Predictions of a model fitted to DFT for possibly hypothetical materials (not calculations):

amorphous silicon lanthanum zinc oxynitride (Si₀.₅₆La₀.₂₄Zn₀.₂O₁.₂₂₂N₀.₃₀₅) by an ML model of a learned potential => density 3.96 g/cm³
amorphous Ge–Si–Se–S (31 at.% Ge, 8 at.% Si, 10 at.% Se and 51 at.% S) by an ML model of a learned potential => density 2.98 g/cm³
amorphous Si₀.₃₈Sr₀.₃₁Al₀.₃₁Ox by an ML model of a learned potential => density 3.20 g/cm³
amorphous Si₀.₆₂Sr₀.₂₉Ta₀.₀₉Ox by an ML model of a learned potential => density 3.50 g/cm³
amorphous Si50Al26Sc17Y7 oxynitride with 24% N by an ML model of a learned potential => density 3.06 g/cm³
amorphous Al89Mg8Sb3 oxide by an ML model of a learned potential => density 3.03 g/cm³
amorphous Sr47Si32Al21 oxide by an ML model of a learned potential => density 3.57 g/cm³
amorphous Ni51Ti38Sc11 oxynitride with 22% N by an ML model of a learned potential => density 4.40 g/cm³
amorphous Ge–As–Sb–Te (24 at.% Ge, 7 at.% As, 21 at.% Sb and 48 at.% Te) by an ML model of a learned potential => density 5.68 g/cm³
amorphous Ge30Sb27As5Se38 by an ML model of a learned potential => density 5.10 g/cm³
amorphous Al47Si41Ta12 oxide by an ML model of a learned potential => density 3.16 g/cm³
amorphous Ge34Sb14Te52 by an ML model of a learned potential => density 5.68 g/cm³